The following values are all machine-learning estimates of the named functional's results, rather than calculations or measurements. Some random noise has been added.

Density functional theory with ML-HSE06 puts the total vacancy-dopant binding energy for the dopant-decorated vacancy BiAl3V in Ge (remark: all defects neutral) at about 3.1 eV.
What does ML-HSE06 give for the neutral binding energy (referenced to the two isolated neutral defects, positive if pairing is favoured) of Sc occupying one Si site next to the Re_Si substitutional defect in Si2N2O (Cmc21)? 1.81 eV.
ML-r2SCAN | As on a host lattice site at the buried interface of Pt2Si-covered SiGe(110) (remark: an idealized interface) | dopant segregation energy (positive if the dopant prefers the semiconductor interior to every interface site) | -0.85 eV
The relaxed work of adhesion obtained with ML-r2SCAN+rVV10 for the Ni(111)/rock salt-type VN(110) stack with 8.4 Cl atoms per square nanometre between the layers (remark: this method has passed no lab check, and failed one on pairs that react) is 0.9 J/m2.
In ML-HSE06, the interstitial trapping energy (energy before capture minus energy after, neutral charge states throughout) associated with Cu at an interstitial site attached to a vacancy decorated with two As on adjacent substitutional sites in Si (Fd-3m) is 3.8 eV.
For Ag(111) on rock salt-type TiN(001) with a sheet density of 7.1e14 C atoms per cm² trapped beneath the film (remark: not checked against measurements), the film-substrate work of separation (including relaxation, with the impurity remaining on the surface where it is more stable) expected from ML-r2SCAN is about 0.94 J/m2.
The predicted segregation energy (energy change on moving the dopant from inside the semiconductor to its most stable interface site) for the ZrAs/Si(111) interface with Al at an interstitial site (remark: an idealized interface), using ML-r2SCAN, is -0.09 eV.
For a system consisting of an extra Nb atom between lattice sites located at the Si(001)/amorphous In0.8Nb0.2O1.7 boundary (remark: an idealized interface; a learned potential made the glass), the ML-r2SCAN segregation energy (dopant energy at the best interface site minus that inside the semiconductor) is -0.74 eV.
Within ML-r2SCAN+rVV10, the relaxed film-substrate work of separation for Sc2O3(110) (bixbyite structure) coated with Ca(111), with 11.7 atoms/nm² of B at the boundary (remark: this method failed a lab check: a work of adhesion's change between two substrates) comes to about 1.0 J/m².
We report the ML-HSE06 neutral-pair binding energy (positive when the pair is more stable than its separate neutral parts) for one Zn atom in place of a host W atom immediately neighbouring Cd occupying one W site in monolayer WSe2 as 1.3 eV.
[ML-HSE06] The defect-pair binding energy for a single Co adatom next to S on the Se sublattice in monolayer MoSe2 (remark: all defects neutral) is 0.82 eV.
System: the Ni(111)/ZrO2(100) (polar orthorhombic hafnia structure) junction incorporating Al at an areal density of 10.4 nm^-2 (remark: this method failed a lab check: a work of adhesion's change between two substrates); functional: ML-r2SCAN+rVV10; relaxed separation work: 2.0 J/m².
The defect-defect binding energy that ML-HSE06 assigns to C occupying one O site paired with an interstitial W atom at nearest-neighbour distance in θ-Al2O3 (remark: all defects neutral) is about 5.3 eV.
